amorphous Sb76Nb24 oxide by ML-r2SCAN+rVV10 (remark: a learned potential made the glass) → energy of formation ΔEf -1.76 eV/atom
LaTa2O5N [Pc] by ML-r²SCAN → predicted E_gap 2.77 eV
BeSn2N2 [Pm] by ML-r2SCAN+rVV10 → B0 69 GPa
K(110)/rock salt-type MgO(110) stack by ML-r2SCAN+rVV10 with HSE06 band edges → Schottky barrier Φn 2.41 eV
Sr6Au5P [Immm] by ML-r²SCAN → plasma frequency 3.18 eV
HfZrAl2Se2 [Imm2] by ML-r²SCAN → ΔEf -0.93 eV/atom
monolayer MoSe2 on Nb(110) by ML-r2SCAN+rVV10 with HSE06 band edges (remark: this method failed a lab check) → Schottky barrier Φn 0.76 eV
V3WP4(11-20) [P-6m2] by ML-r²SCAN → surface energy 2.29 J/m^2